# A fitted model's guesses for possibly hypothetical materials

We ran ML-DFT-r2SCAN on monoclinic gadolinium niobium oxide GdNb3O9 (No. 12) and found that its gravimetric heat capacity at constant volume (298 K) is 0.426 J g⁻¹ K⁻¹.